Neural-network predictions for real and hypothetical materials (not first-principles results).

## amorphous magnesium silicon lanthanum aluminum oxide (Si/(Mg+Si+La+Al) = 0.22, La/(Mg+Si+La+Al) = 0.19, Al/(Mg+Si+La+Al) = 0.19)
an ML model of a learned potential results
density ρ: 3.71 g cm⁻³

## tetragonal Al₅CuTe₈ (P4̄2m, #111), at 300 K
ML-r²SCAN+rVV10 results
isotope-pure lattice thermal conductivity (LTC): 5.6 W/m-K